Approximate values from a learned model for possibly hypothetical materials (not simulated directly).

We ran ML-r²SCAN on Sr<sub>2</sub>LaZn<sub>2</sub>TaO<sub>8</sub> in P4/mmm and found that its electron effective mass m* is 0.51 m_0.
We ran ML-r²SCAN+rVV10 on Pnma Ba<sub>3</sub>GeO (010)/Fm-3m RbF (100) (remark: this method failed a lab check) and found that its separation work is 0.46 J/m².